Neural-network predictions for materials that may not exist (not calculations).

Crystal, Symmetry, Method, Result
LiBe2InTe4, I-4, ML-r²SCAN, electronic part of the relative permittivity (εel) 7.0
LiMg3BiTe2, "Pmn2_1, orthorhombic", ML-r²SCAN, r2SCAN high-frequency relative permittivity 6.3
NaYHf2O6, "Pmn2_1, orthorhombic", "ML-HSE06, on the structure from r²SCAN", high-frequency dielectric constant (HSE06) 3.9
BaCaCdSb2, Cmc21, ML-r²SCAN and r²SCAN+rVV10, electronic part of the relative permittivity (εel) 11
Bi4Se3S3, "Pmc2_1, orthorhombic", ML-r²SCAN and r²SCAN+rVV10, electronic part of the relative permittivity (εel) 13
Rb2PdTeO5, "Cmcm, orthorhombic", ML-r²SCAN and HSE06, electronic part of the relative permittivity (εel) 3.4
Ag2Ba3V2O7Cl4, P-421m, ML-HSE06, electronic part of the relative permittivity (εel) 3.5
ZrO(NO2)2, "P2_1/m, monoclinic", ML-HSE06, electronic part of the relative permittivity (εel) 3.1
InScS3, "Cmc2_1, orthorhombic", ML-HSE06, electronic part of the relative permittivity (εel) 5.9
PdAs2O6 (palladium(II) metaarsenate), "Pmna, orthorhombic", ML-r²SCAN, electronic part of the relative permittivity (εel) 3.5
TaPtAl, "F-43m, cubic", ML-HSE06, electronic part of the relative permittivity (εel) 18
AlIn6GaTe4S4, "P2_1, monoclinic", ML-HSE06, electronic part of the relative permittivity (εel) 7.7
BaSrHfSe4, "I4mm, tetragonal", ML-HSE06, electronic part of the relative permittivity (εel) 6.7
LaCuTeSe, P21/c, ML-r²SCAN, electronic part of the relative permittivity (εel) 12
BaICl (barium chloride iodide), "P-62m, hexagonal", ML-r²SCAN and r²SCAN+rVV10, electronic part of the relative permittivity (εel) 3.7
ZrTiV2N2O13, "P2_1/c, monoclinic", ML-r²SCAN+U and HSE06, electronic part of the relative permittivity (εel) 3.6
Ga3AsP2S4O8, "P-4m2, tetragonal", ML-r²SCAN, electronic part of the relative permittivity (εel) 3.8
LiBiP2S6, "P-1, triclinic", ML-HSE06, electronic part of the relative permittivity (εel) 6.5
HfGe2O6, "C2/c, monoclinic", ML-r²SCAN, electronic part of the relative permittivity (εel) 3.2
Mn4Cu6Bi3Pb2O20, "P2/m, monoclinic", ML-HSE06, electronic part of the relative permittivity (εel) 6.3
Ge3Se5F2, "P-1, triclinic", ML-r²SCAN, r2SCAN high-frequency relative permittivity 4.8
Ca16TlBi7Sb8S48, "P4/n, tetragonal", ML-HSE06, electronic part of the relative permittivity (εel) 7.0
CdZnAsBr, Pmma, ML-r²SCANh, electronic part of the relative permittivity (εel) 5.6
Ba2CaWO6 (barium calcium tungsten oxide), "Pmmn, orthorhombic", ML-r²SCANh, electronic part of the relative permittivity (εel) 4.0